At the ML-r2SCAN+rVV10 with HSE06 band edges level, F-43m ZnS(100) on Fm-3m MgO(100) shows a valence offset (film less substrate) of 1.35 eV.

According to ML-r2SCAN+rVV10 with HSE06 band edges, cubic BaSnO3(110)/cubic AlP(110) has a valence offset (film less substrate) of -2.43 eV.

According to ML-r2SCAN+rVV10 with HSE06 band edges, monoclinic BiVO4(110)/tetragonal CuPN2(100), coincidence cell 3 has a valence offset (film less substrate) of -1.46 eV.

At the ML-r2SCAN+rVV10 with HSE06 band edges level, rhombohedral InSe(0001)/rhombohedral CaSnO3(0001) shows a valence offset (film less substrate) of 0.39 eV.

At the ML-r2SCAN+rVV10 with HSE06 band edges level, hexagonal Al5C3N(0001)/cubic Si(111), coincidence cell 3 shows a valence offset (film less substrate) of -1.09 eV.

According to ML-r2SCAN+rVV10 with HSE06 band edges, R-3m NaInS2(10-14) on I-42d ZnGeAs2(101) has a valence offset (film less substrate) of -1.78 eV.

According to ML-r2SCAN+rVV10 with HSE06 band edges, monoclinic HfSe3(101)/orthorhombic Cs2S(100) has a valence offset (film less substrate) of -0.09 eV.

At the ML-r2SCAN+rVV10 with HSE06 band edges level, C2/c LaNbO4(010) on Fm-3m SrS(100) shows a valence offset (film less substrate) of -2.29 eV.